Estimates for ideal, clean interfaces

At the estimated r2SCAN+rVV10 level, GaSb(110) [F4̄3m] covered by HfO₂(110) [Fm3̄m] shows an interfacial work of separation of 0.96 J/m2.

According to estimated r2SCAN+rVV10, I4/mcm CuAl2(110) on P63/mmc Sr(0001) has an interfacial work of separation of 1.74 J/m2.

According to estimated r2SCAN+rVV10, BaAg₂(121) [Imma] covered by LaSe(100) [Fm3̄m] has an interfacial work of separation of 0.93 J/m2.

At the estimated r2SCAN+rVV10 level, MoC(101̄0) [P6̄m2] covered by YCu₅(112̄1) [P6/mmm] shows an interfacial work of separation of 3.97 J/m2.

According to estimated r2SCAN+rVV10, TiGa₃(001) [I4/mmm] covered by Ta₂Se(001) [P4/nmm] has an interfacial work of separation of 1.13 J/m2.

At the estimated r2SCAN+rVV10 level, CuS(0001) [P6₃/mmc] covered by Nb₂AlC(0001) [P6₃/mmc] shows an interfacial work of separation of 4.83 J/m2.

According to estimated r2SCAN+rVV10, AlN(0001)B [P6₃mc] covered by Ta₂C(0001) [P3̄m1] (remark: this method failed a lab check: work of separation) has an interfacial work of separation of 4.35 J/m2.

According to estimated r2SCAN+rVV10, a Pt₃Sn(111)/CdF₂(111) stack (remark: this method failed a lab check: a work of adhesion's change between two substrates) has an interfacial work of separation of 0.72 J/m2.

According to estimated r2SCAN+rVV10, BaMg₂As₂(0001) [P3̄m1] covered by V(110) [Im3̄m] (remark: this method failed a lab check: work of separation) has an interfacial work of separation of 1.75 J/m2.

According to estimated r2SCAN+rVV10, PrMg₂(110) [Fd3̄m] covered by Ba₃SnO(110) [Pm3̄m] has an interfacial work of separation of 0.89 J/m2.

According to estimated r2SCAN+rVV10, MgAg(110) [Pm3̄m] covered by TaSi₂(101̄1) [P6₄22] has an interfacial work of separation of 2.26 J/m2.

At the estimated r2SCAN+rVV10 level, MgSc₂S₄(100) [Fd3̄m] covered by Bi₂OS₂(001) [P4/nmm] shows an interfacial work of separation of 0.55 J/m2.

At the estimated r2SCAN+rVV10 level, Fd-3m TiW(100) [bcc (100)] on Fm-3m Ni(100) shows an interfacial work of separation of 4.72 J/m2.

According to estimated r2SCAN+rVV10, CaH₂(001) [Pnma] covered by ScSi(010) [Cmcm] (remark: this method failed a lab check: work of separation) has an interfacial work of separation of 1.18 J/m2.

At the estimated r2SCAN+rVV10 level, an Al(001)/Nb₂O₅(100) stack (remark: this method failed a lab check: a work of adhesion's change between two substrates) shows an interfacial work of separation of 1.27 J/m2.

At the estimated r2SCAN+rVV10 level, TiRu(100) [Pm3̄m] covered by CuSe₂(001) [Pnnm] shows an interfacial work of separation of 3.9 J/m2.

According to estimated r2SCAN+rVV10, Mo₂C(101) [Pbcn] covered by TiN(100) [Fm3̄m] has an interfacial work of separation of 3.32 J/m2.

According to estimated r2SCAN+rVV10, AlF₃(011̄2) [R3̄c] covered by Ga₂O₃(101̄1) [R3̄c] has an interfacial work of separation of 1.04 J/m2.

At the estimated r2SCAN+rVV10 level, Fm-3m TiC(100) on P4/mmm SrNb4O6(001) shows an interfacial work of separation of 2.24 J/m2.

According to estimated r2SCAN+rVV10, R-3m PdCoO2(0001) on Cmc21 MoP2(111) has an interfacial work of separation of 4.38 J/m2.

According to estimated r2SCAN+rVV10, Rh(110) [Fm3̄m] covered by LuPd(110) [Pm3̄m] has an interfacial work of separation of 4.31 J/m2.

According to estimated r2SCAN+rVV10, TmIn₃(110) [Pm3̄m] covered by TaSi₂(101̄1) [P6₄22] has an interfacial work of separation of 2.38 J/m2.

According to estimated r2SCAN+rVV10, CaI₂(0001) [P3̄m1] covered by ScB₁₂(111) [Fm3̄m] (remark: this method failed a lab check: work of separation) has an interfacial work of separation of 0.3 J/m2.

According to estimated r2SCAN+rVV10, Ag₃AsS₄(010) [Pmn2₁] covered by Cu₂HgSiSe₄(010) [Pmn2₁] has an interfacial work of separation of 0.68 J/m2.